Estimates from a network trained on simulations for real and hypothetical materials (not calculations).

- Ta2Ru4InGa (I4_1/amd), (110) slab: ML-DFT (r2SCAN) work function 4.50 eV
- amorphous Fe51B43P6: ML-DFT (r2SCAN) (remark: a learned potential made the glass) formation energy -0.03 eV/atom
- Y2GeO5 (C2/c), nitrogen substitutional on oxygen (N_O), at the chemical potential limit most favorable to the defect: ML-r2SCAN with HSE06 band edges (remark: further charges may be stable) formation energy with Fermi level in mid gap 2.55 eV
- F-43m AlAs(110) on top of Cmc2_1 Ca3Ti2O7(100): ML-r2SCAN+rVV10 with HSE06 band edges valence offset (film less substrate) 3.11 eV
- amorphous Sb77Zn11Ga12 oxide: ML-DFT (r2SCAN) (remark: a learned potential made the glass) static dielectric constant 14.3
- Li2PtN2 (Immm), silicon substitutional on nitrogen (Si_N), at the chemical potential limit most favorable to the defect: ML-r2SCAN with HSE06 band edges (remark: further charges may be stable) formation energy with Fermi level in mid gap 5.50 eV
- 1L-MoSSe (S side down)/Al(100) interface: ML-r2SCAN+rVV10 with HSE06 band edges (remark: this method failed a lab check) electron barrier 0.39 eV
- HfCrIr2 (P4/mmm), (112) surface: ML-DFT (r2SCAN) work function 4.29 eV
- stack with a mixed oxide of boron (75%) and vanadium (25%) between amorphous SiO2 and amorphous HfO2: ML-DFT (r2SCAN) (remark: a learned potential made the glass; this method failed a lab check; the HfO2 is largely crystalline) threshold shift -0.163 V
- amorphous Ca68Si32 (at.%, 2.854 g/cc): ML-DFT (r2SCAN) (remark: a learned potential made the glass) static dielectric constant 16.7
- interface of YScO3 with CaZrxTi1−xO3 (x = 0.75), pseudomorphic on SrTiO3(001): an ML model of a dielectric-dependent hybrid + spin-orbit coupling (remark: this method failed a lab check) electron barrier from the first layer into the second -2.14 eV
- TiV2Fe (Immm), single Ti ↔ V site swap, charge: 0: ML-DFT (r2SCAN) energy to exchange two nearby atoms 0.25 eV